amorphous 33.8Ta₂O₅·56.1SiO₂·10.1Bi₂O₃ by ML-DFT-r2SCAN (remark: a learned potential made the glass) => static dielectric constant 11.5
Aurivillius-phase BaBi₂O₉Ta₂ [I4/mmm, no. 139] by ML-DFT-r2SCAN => electronic permittivity by r2SCAN 5.58
orthorhombic Ca₃Ge₃Ir [Cmcm, no. 63] by ML-DFT-r2SCAN => shear modulus 41.7 GPa
orthorhombic Ge₂NiTm [Cmcm, no. 63], (010) face by ML-DFT-r2SCAN => surface energy 1.30 J/m²
rhombohedral Hg₇MgO₂₄Zr₈ [R3̄c, no. 167] by ML-r2SCANh => estimated band gap 3.03 eV
gallium phosphide (110)–ScNi₂ interface by ML-r2SCAN with HSE06 band edges (remark: this method failed a lab check) => electron barrier 1.06 eV
CsNaO [I4/mmm], O vacancy, in the growth that favours it most by ML-r2SCAN+rVV10 with HSE06 band edges (remark: further charges may be stable) => formation energy with Fermi level in mid gap 0.52 eV
monoclinic Br₈K₂PaSr [P2/m, no. 10] by ML-r2SCAN+rVV10 => estimated band gap 1.21 eV